| Crystal | Space group | Functional | Interband contribution to ε2 at 1.25 eV |
|---|---|---|---|
| HfZr₃ScMo₃Au₁₆ | Cmm2, no. 35 | ML-r²SCAN | 29.0 |
| SrCu₂Pt₃ | P6/mmm, no. 191 | ML-r²SCAN | 36.1 |